ML-r2SCAN with HSE06 band edges predicts that the S self-interstitial in ordered GeSe0.5S0.5 (space group Pmn21, no. 31) (defect formation energy minimized over growth conditions) (remark: further charges may be stable) has a formation energy for E_F in the middle of the band gap of 1.77 eV.

ML-r²SCAN predicts that Ba2MgGeS4 (space group Pnma) has a high-frequency dielectric constant ε_∞ (r2SCAN) of 5.22.

ML-HSE06 + SOC gives MgS0.9375Se0.0625/Al0.75Ga0.25As0.4375Sb0.5625 on InAs(001) (remark: this method failed a lab check) a band offset VBM(MgS0.9375Se0.0625) − VBM(Al0.75Ga0.25As0.4375Sb0.5625) of -2.15 eV.

ML-r2SCAN with HSE06 band edges predicts that WRh3 on an O-terminated diamond(110) substrate (remark: this method failed a lab check) has an E_c − E_F at the interface of 3.49 eV.

ML-r2SCAN+rVV10 predicts that In0.81Nb0.19Ox glass (remark: a learned potential made the glass) has a ρ of 6.47 g cm⁻³.

ML-r²SCAN gives Pr2IrW3 (space group P63mc, no. 186) a resistivity ρ at 300 K of 61 uOhm cm.

ML-r²SCAN predicts that YIn(AlO3)2 (space group R-3, no. 148) has an effective hole mass of 2.38 m0.

ML-r2SCAN with HSE06 band edges gives ScAs on SiGe(001) (remark: this method failed a lab check) an E_c − E_F at the interface of 0.45 eV.

ML-rev-vdW-DF2 gives PF3 (space group P213, no. 198) a predicted band gap of 5.71 eV.

an ML model of a dielectric-dependent hybrid + SOC gives SrHf0.5Sn0.5O3/BaTiO3 on SrZr0.75Ge0.25O3(001) (remark: this method failed a lab check) a band offset CBM(BaTiO3) − CBM(SrHf0.5Sn0.5O3) of -2.69 eV.

ML-r²SCAN gives Ta0.41P0.32Co0.27 glass (remark: a learned potential made the glass; the modulus is about 15% above a fully relaxed glass's) a Young's modulus of elasticity of 197 GPa.

ML-r²SCAN predicts that tetragonal double perovskite Ba2YTaO6 (at a temperature of 300 K) has a monoisotopic lattice thermal conductivity of 2.08 W/mK.

ML-r²SCAN predicts that CuAuS (space group Cmcm, no. 63) has a low-frequency dielectric constant of 11.3.

ML-r2SCAN with HSE06 band edges predicts that Ni3Si on BP(001) (remark: this method failed a lab check) has an E_c − E_F at the interface of 1.33 eV.

ML-r²SCAN gives Tb on a ZnS(001) substrate an areal energy density of the interface of -3.94 J/m2.

ML-HSE06 on a learned potential's paths gives Ba migration by the interstitial mechanism in BaW2P2Se2 (space group Pmm2) (charge: 2, path: the easiest) a diffusion barrier of 1.02 eV.

ML-r2SCAN+rVV10 with HSE06 band edges predicts that monolayer MoS2 on Ti3C2Cl2 (remark: this method failed a lab check) has an E_c − E_F at the interface of 0.47 eV.

ML-HSE06 + SOC predicts that the In0.1875Al0.25Ga0.5625As0.375P0.625/Ge0.96875Sn0.03125 heterojunction on a (110) GaAs substrate (remark: this method failed a lab check) has a band offset VBM(In0.1875Al0.25Ga0.5625As0.375P0.625) − VBM(Ge0.96875Sn0.03125) of -1.05 eV.

ML-r²SCAN predicts that Bi2Pt3Ga (space group R-3m, no. 166) has a free-carrier plasma frequency of 5.53 eV.

ML-HSE06 + SOC gives the CdSe/MgSe0.8125Te0.1875 heterojunction on a (001) InAs substrate (remark: this method failed a lab check) a band offset CBM(MgSe0.8125Te0.1875) − CBM(CdSe) of 1.28 eV.

ML-HSEsol predicts that Be3Zn12CdS16 (space group I-42m, no. 121) (remark: without LO-TO splitting) has a maximum zone-center phonon frequency (no LO-TO splitting) of 543 1/cm.

ML-RPBE gives the (100) GdAuZn2 surface (space group Fm-3m, no. 225) a DFT-RPBE COOH adsorption energy of -1.15 eV.

ML-r²SCAN gives amorphous SiO2/HfO2 with an oxide layer of 50% Ca and 50% Na (remark: a learned potential made the glass; this method failed a lab check; the HfO2 is largely crystalline) a threshold-voltage change (ΔV_TH) of -1.264 V.

ML-r²SCAN predicts that ZrInB (space group Cm, no. 8) has a resistivity ρ at 300 K of 20.5 uOhm cm.